Estimates, from a fitted model

ML-estimated fundamental band gap [eV]
P1.92As0.08S3 2.91
Eu6TeSe5 2.05
Dy(TaS2)2 0.66
Sr3Zn2S3WO14 3.93
MgO6Sr2Te 4.29
Ba3Ga4O9 4.54
SrMgSO 4.21
KZn2BSe3I2 3.79
Sr2SmInSe5 2.28
CrTl2InS4 1.32
Ta3Cl8 1.24
K9Nd3Be2Te11 2.16
K4EuI6 3.19
Cs2SnI5.86Br0.14 1.30
Sn0.98Na0.02Te 0.27
AuCuO2 1.01